{"formula": "La2GaIn", "sg": "R3m, no. 160", "xc": "ML-r2SCAN", "lowest of the three principal unscreened plasma energies [eV]": 1.99}
{"formula": "Sc16Zn7Ga14Ni7", "sg": "P1, no. 1", "xc": "ML-r2SCAN", "reflectance at 633 nm [%]": 55.5}